Learned estimates of DFT results for known or invented materials (not first-principles results).

ML-r²SCAN run on (P,U)Ox-inserted amorphous SiO₂/HfO₂ (inserted cations: 50% P, 50% U) (remark: a learned potential made the glass; this method failed a lab check; the HfO2 is largely crystalline) finished: threshold voltage shift ΔVth = -0.45 V
ML-r²SCAN run on amorphous W₅₅B₃₉Ta₆ alloy (remark: a learned potential made the glass) finished: density = 15.8 g/cc
ML-r2SCAN+rVV10 run on NbTe₃ (space group No. 11), (101̄) facet finished: workfunction = 4.7 eV
ML-r2SCAN+rVV10 with HSE06 band edges run on HfS₂ (space group No. 160), sulfur antisite on the hafnium site (SHf), growth conditions giving the lowest defect formation energy (remark: further charges may be stable) finished: formation energy for EF in the middle of the band gap = 2.5 eV